Surrogate-model predictions

ML-HSE06 gives a S–Y defect pair (S(N)–Y(Ga)) in GaN (gallium mononitride) an E_bind for S(N) (q = +1) + Y(Ga) (q = 0) → (S(N)-Y(Ga)) (q = +1) (isolated defects minus complex) of -0.15 eV.